# ML estimates (not calculations)

Crystal, Space group, System, Theory, Remark, Result
(1 0 0) OTe3 surface, Im-3m, -, ML-r2SCAN+rVV10, -, work function 4.8 eV
monoclinic Ag2ZnSiO4(010) covered by hexagonal Ti(10-11), -, -, ML-r2SCAN+rVV10 with HSE06 band edges, this method failed a lab check, electron barrier 0.1 eV
interface between Pd(111) and B-terminated aluminium diboride-structured ScB2(11−21), -, -, ML-r2SCAN+rVV10, this method failed a lab check, work of separation 4.4 J/m²
junction between GaAs0.625Sb0.375 and Al0.1875Ga0.8125As0.8125Sb0.1875 (substrate: InP(001)), -, -, ML-HSE06 with spin–orbit coupling, this method failed a lab check, electron barrier from the first layer into the second 0.1 eV
interface between a-Sc0.7N0.3O1.5 and Si, -, -, ML-r2SCAN with hybrid band edges, a learned potential made the glass; this method failed a lab check, electron barrier 1.1 eV
TiRh2Se2O2, I4/mmm, (112) surface, ML-r2SCAN meta-GGA, -, adsorption energy of HCOO by r2SCAN -1.8 eV
junction between CaSn0.75Ti0.25O3 and La0.5Bi0.5LuO3 (substrate: LaGa0.75Sc0.25O3(001)), -, -, an ML model of a dielectric-dependent hybrid with spin–orbit coupling, this method failed a lab check, electron barrier from the first layer into the second 0.1 eV
tetragonal XeF2(101) on top of cubic Ge(111), -, -, ML-r2SCAN+rVV10, this method failed a lab check, work of separation 2.4 J/m²
Tb2O3 (terbium oxide), C2/c, -, ML-r2SCAN0, without LO-TO splitting, top optical phonon 624 cm-1
BrYAgSn, F-43m, -, ML-r2SCAN meta-GGA, -, plasma frequency 4.4 eV
VNi3/c-BN(110) metal-semiconductor junction, -, -, ML-r2SCAN with HSE06 band edges, this method failed a lab check, electron barrier 3.1 eV
V2Sn8O21 (vanadium tin oxide), C2/m, -, ML-r2SCAN meta-GGA, -, hole mass 2.3 m_e